Machine-learning estimates, not calculations

| Formula | Space group | System | Theory | Remark | Result |
|---|---|---|---|---|---|
| wurtzite AlN | P63mc | C on N's site next to Fe on Al's site | ML-HSE06 | shallow levels aren't counted | (+/0) defect level below the bottom of the conduction band 4.9 eV |
| hexagonal germanium oxide | - | complex formed by a vanadium interstitial and Ti on the Ge site | ML-predicted HSE06 | shallow levels aren't counted | (0/−) defect level below the bottom of the conduction band 0.47 eV |